Surrogate-model predictions

According to ML-estimated HSE06, the Sc_Hf substitutional defect and the Be_Hf substitutional defect on neighbouring sites in monoclinic HfO2 (remark: shallow levels aren't counted) has a ε(-1/-3) referenced to the valence band edge of 1.81 eV. According to ML-estimated HSE06, Al on Si's site next to interstitial N in 4H-SiC has a binding energy of the pair in charge state +1 of 1.39 eV.